Estimated by a model fitted to DFT

Formula	System	Functional	Remark	0/-2 thermodynamic level (from VBM) [eV]
monoclinic HfO2	Li occupying one Hf site with As occupying one Hf site as its nearest neighbour	surrogate HSE06	shallow levels aren't counted	1.61